Surrogate-model predictions

We ran ML-hybrid DFT (HSE06) on a Te–Mn defect pair (Te_Si–Mnᵢ) in c-silicon and found that its pair binding energy for (Te_Si–Mnᵢ)⁰ formed from Te_Si⁰ + Mnᵢ⁰ (positive if bound) is 0.8 eV.

When a Fe–Li defect pair (Feᵢ–Liᵢ) in low quartz (silica) is calculated with ML-predicted hybrid DFT (HSE06), the pair binding energy for neutral defects (positive if bound) is 1.2 eV.

We ran ML-hybrid DFT (HSE06) on a Hf–C defect pair (Hf_Zr–Cᵢ) in monoclinic zirconia and found that its pair binding energy for (Hf_Zr–Cᵢ)⁺ formed from Hf_Zr⁰ + Cᵢ⁺ (positive if bound) is 0.03 eV.

We ran ML-hybrid DFT (HSE06) on an In–S defect pair (In_Si–S_C) in beta-silicon carbide and found that its pair binding energy for (In_Si–S_C)⁺ formed from In_Si⁻ + S_C²⁺ (positive if bound) is 1.18 eV.